Machine-learning estimates, not calculations

K₃OI(100) grown on TiO₂(112) [I4₁/amd] was studied in surrogate r2SCAN+rVV10, where its interfacial work of separation equals 0.82 J/m².